formula & symmetry & functional & mean linear thermal expansion coefficient at 300 K from r2SCAN [ppm/°C] \\
\hline
tetragonal Y2Si & I4/mcm & ML-r2SCAN, quasi-harmonic to first order & 10.0 \\